# Estimates from a network trained on simulations for real and hypothetical materials

| Compound | Space group | Theory | Bulk modulus [GPa] |
|---|---|---|---|
| Sr3Si2P2Au2 | I-4m2, no. 119 | ML-r2SCAN meta-GGA | 65 |
| PtV3 | Fm-3m, no. 225 | ML-r2SCAN meta-GGA | 203 |